Estimates, from a fitted model

For each compound: ML-estimated mean atomic volume [Å³]; ML-estimated highest Raman-active frequency [cm⁻¹]; ML-estimated shear modulus [GPa]
Li2Pb2S3O12, 12.72 1200 24.3
Cu3Dy4O9, 12.54 640 60
KZnAl3O6, 12.75 920 47.0
Li3Te3P3O17, 11.45 1100 43.8
CdCo2O8C8, 16.68 2000 12.9
CsPr2Ag3S5, 24.8 310 23.1
Y3CoSi2, 21.3 320 52
NaRu6H6BrO4, 11.03 1900 34.8
HfScTaNbVC5, 11.34 730 180
Li3SbS4, 21.4 440 13.0
N5HFOIn, 12.49 3200 13.6
La2Ti2PbO9, 12.97 780 65
monoclinic CaBeAsO4F (P21/c), 11.59 1000 48.3
CdSbO2Cl, 18.01 590 20.9
Nd2FeP2O, 18.30 460 55
ZnAuF5, 13.48 600 19.1
TbSI, 32.8 290 14.0
Mn0.7Ca0.3Sb4Cl2O6, 18.67 670 18.6
MnH2C6SePd4, 13.67 2300 19.6
LaS0.95Se0.05, 24.9 280 40.0
Tb5Ga4, 24.6 210 35.6
Sr2SbRuO6 (P21/c), 12.70 750 58
V2As0.52S0.48C, 11.72 650 115
H5C10Se2Cl4O, 14.81 3300 5.3
Cs0.97K0.03Sb4F13, 17.58 580 11.3
orthorhombic K3ZnNO3F4 (Pnma), 15.21 1200 14.7
PdPb, 20.9 170 24.7
NaTb2Ag3Te5, 28.6 170 18.7
ZrI, 28.8 210 21.7
CsLaO2, 21.2 400 34.0
Nd2SiMg2O7, 11.99 880 75
H7P2SIC5Se, 14.93 2900 5.4